{"formula": "hydrogen bromide (HBr)", "sg": "C2/c, #15", "xc": "ML-r²SCAN+rVV10 shifted to the HSE06 gap", "Abbe's number": 38}
{"formula": "C3HF6KO4Se2", "sg": "C2/c, #15", "xc": "ML-r²SCAN+rVV10 shifted to the HSE06 gap", "Abbe's number": 43}
{"formula": "Al16H20Se2", "sg": "C2221, #20", "xc": "ML-r²SCAN+rVV10 shifted to the HSE06 gap", "Abbe's number": 9}
{"formula": "Hf2La2O5Se2", "sg": "C2221, #20", "xc": "ML-r²SCAN with independent particles and HSE06's gap", "Abbe's number": 17}
{"formula": "C15H14IBO", "sg": "P21, #4", "xc": "ML-r²SCAN+rVV10 shifted to the HSE06 gap", "Abbe's number": 16}
{"formula": "CoPdBr6", "sg": "C2/c", "xc": "ML-r²SCAN+U+rVV10 shifted to the HSE06 gap", "Abbe's number": 4.6}
{"formula": "ZnCs2H4", "sg": "Pnma, #62", "xc": "ML-r²SCAN shifted to the HSE06 gap", "Abbe's number": 26}
{"formula": "BiGeF7", "sg": "P21/c, #14", "xc": "ML-r²SCAN shifted to the HSE06 gap", "Abbe's number": 51}